Surrogate-model predictions

{"formula": "Pd4S(001)/GaF3(10-14) junction", "xc": "estimated r2SCAN+rVV10", "remark": "this method failed a lab check: work of separation", "work of separation W_sep [J/m2]": 0.81}
{"formula": "CuZn(110) on LaGaO3(010) (orthorhombic perovskite structure)", "xc": "estimated r2SCAN+rVV10", "remark": "this method failed a lab check: a work of adhesion's change between two substrates", "work of separation W_sep [J/m2]": 1.77}
{"formula": "Pnma GdScO3(100) on P63mc GaN(11-20)", "xc": "estimated r2SCAN+rVV10", "work of separation W_sep [J/m2]": 1.7}
{"formula": "Ti3SiC2(10-12)/InGaSb2(100) [zincblende (110)] junction", "xc": "estimated r2SCAN+rVV10", "remark": "this method failed a lab check: work of separation", "work of separation W_sep [J/m2]": 1.49}
{"formula": "Ni2Ge(001)/NdCd(100) junction", "xc": "estimated r2SCAN+rVV10", "work of separation W_sep [J/m2]": 3.75}
{"formula": "Bi(01-12)/Pd3Te2(110) junction", "xc": "estimated r2SCAN+rVV10", "work of separation W_sep [J/m2]": 1.27}
{"formula": "Os(0001)/trigonal SiO2(10-10) junction", "xc": "estimated r2SCAN+rVV10", "remark": "this method failed a lab check: work of separation", "work of separation W_sep [J/m2]": 2.82}
{"formula": "CuAl(11-2)/Cu2HgGeS4(103) junction", "xc": "estimated r2SCAN+rVV10", "remark": "this method failed a lab check: work of separation", "work of separation W_sep [J/m2]": 1.41}
{"formula": "C2/m Hf2Te(100) on Fddd Sc2S3(001)", "xc": "estimated r2SCAN+rVV10", "remark": "this method failed a lab check: work of separation", "work of separation W_sep [J/m2]": 1.12}
{"formula": "Al(111)/CuSe2(010) junction", "xc": "estimated r2SCAN+rVV10", "work of separation W_sep [J/m2]": 1.37}
{"formula": "Ca(111)–WSi2(001) interface", "xc": "estimated r2SCAN+rVV10", "remark": "this method has passed no lab check, and failed one on pairs that react", "work of separation W_sep [J/m2]": 2.82}
{"formula": "YAg(110)/VNi3(101) junction", "xc": "estimated r2SCAN+rVV10", "work of separation W_sep [J/m2]": 3.61}
{"formula": "BaAg2(011)/MoB2(10-14) junction", "xc": "estimated r2SCAN+rVV10", "work of separation W_sep [J/m2]": 1.69}
{"formula": "K2S(110)/BeSe(100) junction", "xc": "estimated r2SCAN+rVV10", "work of separation W_sep [J/m2]": 1.17}
{"formula": "P4/mmm NbIr(100) on P63/mmc ScTe(10-10)", "xc": "estimated r2SCAN+rVV10", "work of separation W_sep [J/m2]": 2.04}
{"formula": "Pd(111)/Nb3Pt(110) junction", "xc": "estimated r2SCAN+rVV10", "work of separation W_sep [J/m2]": 5.05}
{"formula": "Nb(110)–quartz-structured SiO2(0001) interface", "xc": "estimated r2SCAN+rVV10", "remark": "this method failed a lab check: a work of adhesion's change between two substrates", "work of separation W_sep [J/m2]": 0.31}
{"formula": "BeSiN2(010)/ZrGeO4(001) junction", "xc": "estimated r2SCAN+rVV10", "work of separation W_sep [J/m2]": 2.95}
{"formula": "Ti(10-10)/ilmenite-type CaSnO3(01-12) junction", "xc": "estimated r2SCAN+rVV10", "remark": "this method failed a lab check: work of separation", "work of separation W_sep [J/m2]": 3.47}
{"formula": "ZrNi3(10-10)/Th2N2Te(102) junction", "xc": "estimated r2SCAN+rVV10", "remark": "this method failed a lab check: work of separation", "work of separation W_sep [J/m2]": 2.05}
{"formula": "Fm-3m TaN(100) on P4/mmm TaRu(101)", "xc": "estimated r2SCAN+rVV10", "work of separation W_sep [J/m2]": 4.12}
{"formula": "Mo(111)/Ir2Si(100) junction", "xc": "estimated r2SCAN+rVV10", "work of separation W_sep [J/m2]": 5.76}
{"formula": "BaSnO3(110)/SrS2(001) junction", "xc": "estimated r2SCAN+rVV10", "work of separation W_sep [J/m2]": 1.45}
{"formula": "ZrSi2(010)/Zr3Si(100) junction", "xc": "estimated r2SCAN+rVV10", "work of separation W_sep [J/m2]": 3.52}